Approximate values: calculated results with some random noise added.

Based on approximate DFT-HSE06, the metastable (+/0) charge transition level below the CBM for V_Te in zinc-blende CdTe is estimated at about 0.4 eV.
The value we adopt for the approximate DFT-r2SCAN vacancy–solute binding energy (positive values indicate attraction) of Mn migration by the vacancy mechanism in Ru (P63/mmc, hcp, on Ru's site, paired with a vacancy of Ru) is about 0.1 eV.
When the Si_N-Hf_Si complex in beta-Si3N4 (P63/m) is treated with approximate DFT-HSE06, the pairing energy for Hf_Si[0] + Si_N[+] -> (Hf_Si–Si_N)[+] (positive means attraction) is about 0.16 eV.
Evaluating the interfacial cleavage energy for Cu (001) bonded to HfO2 (001) (baddeleyite structure) (remark: this method failed a lab check: a work of adhesion's change between two substrates) with approximate r2SCAN+rVV10 gives about 0.73 J/m^2.
For B on N's site next to Be on B's site in h-BN (P63/mmc) (remark: B_N–Be_B(+1) may not be converged), the approximate DFT-HSE06 metastable (2+/+) charge transition level below the CBM is about 4.22 eV.
The approximate r2SCAN (VASP, relaxed) result for the segregation energy relative to the bulk of P at film void site 2 (neighbors Ti ×1, Si ×4) in a-Ti0.50Si0.50/Si contact stack sample #1 is -0.80 eV.
For Na interstitial migration in rutile GeO2 (1+ charge state), the approximate DFT-r2SCAN upper-bound estimate of the three-dimensional migration energy barrier is about 3.1 eV.
In approximate r2SCAN+rVV10 with HSE06 band edges, the band offset CBM(ZrSeS) − CBM(Mo0.75W0.25Se2) associated with ZrSeS on Mo0.75W0.25Se2 is about -1.39 eV.
This section concerns Hf migration by the interstitial mechanism in Si2N2O (Cmc21, orthorhombic, charge +2, unpaired electrons: 2), whose migration energy (E_m) parallel to [0 0 1] in approximate DFT-r2SCAN is about 1.49 eV.
Approximate DFT-HSE06 puts the migration energy (E_m) parallel to [0 1 0] for diffusion of O-site N via O vacancies in monoclinic ZrO2 (1- charge state) at about 3.3 eV.
Method: approximate DFT-HSE06; property: pairing energy for Si_Sc[+] + V_Sc[2+] -> (Si_Sc–V_Sc)[3+] (positive means attraction); structure: the V_Sc-Si_Sc complex in cubic Sc2O3 (remark: the host may rearrange around Si_Sc–v_Sc(+3); the host may rearrange around v_Sc(+2); a lower state of v_Sc(+2) may be missing); value: about 1.1 eV.
For reference, the approximate DFT-r2SCAN impurity-induced band-offset change (Ge minus Si) for Ge on (001) Si with C substitution for either Ge or Si at the interface (0.84×10¹⁴ per cm²) is 0.00 eV.
Evaluating the segregation energy E_seg from the Si0.5Ge0.5 interior for P in place of Ge or Si at the interface of Si0.5Ge0.5 on Si(110) (0.6×10¹⁴ per cm²) (remark: the alloy is an ordered stand-in) with approximate DFT-r2SCAN gives 0.00 eV.
The entry for diffusion of Mg-site Be via Mg vacancies in rock-salt MgO (2- charge state) records the approximate DFT-HSE06 E_mig for 3D diffusion as 1.8 eV.
